Surrogate-model predictions

HfW$_{2}$(111) [Fd$\bar{3}$m] on top of Ni$_{3}$C(10$\bar{1}$4) [R$\bar{3}$c]
functional: ML-estimated r²SCAN+rVV10
work of separation: 5.6 J/m²

BaO(100) [Fm$\bar{3}$m] on top of GdScO$_{3}$(001) [Pnma]
functional: ML-estimated r²SCAN+rVV10
work of separation: 0.9 J/m²

VB$_{2}$(10$\bar{1}$2) [P6/mmm] on top of Cu$_{2}$HgSiTe$_{4}$(001) [I$\bar{4}$2m]
functional: ML-estimated r²SCAN+rVV10
remark: this method failed a lab check: work of separation
work of separation: 2.1 J/m²

InSb(100) [F$\bar{4}$3m] on top of MgSe$_{2}$(100) [Pa$\bar{3}$]
functional: ML-estimated r²SCAN+rVV10
work of separation: 0.6 J/m²

Nb$_{2}$C(100) [Pnma] on top of Ac(100) [Fm$\bar{3}$m]
functional: ML-estimated r²SCAN+rVV10
work of separation: 2.4 J/m²

SrPd$_{5}$(0001) [P6/mmm] on top of CuTe(001) [Pmmn]
functional: ML-estimated r²SCAN+rVV10
work of separation: 1.6 J/m²

Pm-3m SmRh(110) on R3m MoS2(0001)
functional: ML-estimated r²SCAN+rVV10
remark: this method failed a lab check: work of separation
work of separation: 1.3 J/m²

FeAl$_{6}$(100) [Cmcm] on top of GdAlO$_{3}$(100) [Pnma]
functional: ML-estimated r²SCAN+rVV10
remark: this method failed a lab check: work of separation
work of separation: 1.4 J/m²

Fm-3m Tl2PtCl6(110) on P42/mnm ZnF2(110)
functional: ML-estimated r²SCAN+rVV10
work of separation: 0.3 J/m²

CuZn(110) deposited on PdCoO$_{2}$(01$\bar{1}$2) (delafossite type)
functional: ML-estimated r²SCAN+rVV10
remark: this method has passed no lab check, and failed one on pairs that react
work of separation: 2.2 J/m²

Pm-3m TbMg(111) on P6222 NbSi2(0001)
functional: ML-estimated r²SCAN+rVV10
work of separation: 2.6 J/m²

TlInS$_{2}$(10$\bar{1}$0) [P6$_{3}$/mmc] on top of MgSc$_{2}$S$_{4}$(100) [Fd$\bar{3}$m]
functional: ML-estimated r²SCAN+rVV10
work of separation: 0.6 J/m²

ZrH$_{2}$(101) [I4/mmm] on top of SrHfO$_{3}$(010) [Pnma]
functional: ML-estimated r²SCAN+rVV10
remark: this method failed a lab check: work of separation
work of separation: 1.4 J/m²

Nb(110) [Im$\bar{3}$m] on top of Cu$_{3}$VS$_{4}$(110) [P$\bar{4}$3m]
functional: ML-estimated r²SCAN+rVV10
remark: this method failed a lab check: work of separation
work of separation: 2.6 J/m²

TaO$_{2}$(110) [P4$_{2}$/mnm] on top of NiSb(10$\bar{1}$1) [P6$_{3}$/mmc]
functional: ML-estimated r²SCAN+rVV10
work of separation: 1.3 J/m²

Cu(111) [Fm$\bar{3}$m] on top of PrB$_{6}$(111) [Pm$\bar{3}$m]
functional: ML-estimated r²SCAN+rVV10
work of separation: 2.2 J/m²

Ta$_{2}$C(0001) [P$\bar{3}$m1] on top of ThNi$_{2}$(10$\bar{1}$0) [P6/mmm]
functional: ML-estimated r²SCAN+rVV10
work of separation: 5.2 J/m²

Fm-3m HoN(100) on Pnma Sr3SiO(100)
functional: ML-estimated r²SCAN+rVV10
work of separation: 0.8 J/m²

Fd-3m LaRu2(100) on I4/mcm TiSb2(101)
functional: ML-estimated r²SCAN+rVV10
work of separation: 2.7 J/m²

Pnnm CuSe2(010) on Pm-3n Nb3Ge(100)
functional: ML-estimated r²SCAN+rVV10
work of separation: 3.2 J/m²

WSe$_{2}$(0001) [P6$_{3}$/mmc] on top of BaSi$_{2}$O$_{5}$(100) [Pnma]
functional: ML-estimated r²SCAN+rVV10
work of separation: 0.3 J/m²

Ni$_{3}$Si(110) [Pm$\bar{3}$m] on top of Re(0001) [P6$_{3}$/mmc]
functional: ML-estimated r²SCAN+rVV10
work of separation: 5.2 J/m²

Fd-3m HfMo2(111) on P42/mnm IrO2(101)
functional: ML-estimated r²SCAN+rVV10
work of separation: 5.8 J/m²

YH$_{2}$(111) [Fm$\bar{3}$m] on top of Th(100) [Fm$\bar{3}$m]
functional: ML-estimated r²SCAN+rVV10
work of separation: 1.6 J/m²